Surrogate-model predictions

Crystal, Functional, Remark, Work per unit area to separate the interface into two free surfaces [J/m2]
wurtz-stannite Cu2HgSiSe4(010) on top of rhombohedral KErTe2(0001), ML-estimated r2SCAN+rVV10, -, 0.3
cubic ScAl3(100) on top of chalcopyrite CuAlTe2(001), ML-estimated r2SCAN+rVV10, this method failed a lab check: work of separation, 1.5